Estimated by a model fitted to DFT

ML-predicted HSE06 gives the +1 state of the Ni interstitial in BAs (zinc-blende) a diffusion barrier of 1.13 eV. estimated r2SCAN predicts that vacancy-assisted As on Si sites (with V_Si), q = -1 in SiC in F-43m (3C) has a migration barrier of 3.84 eV.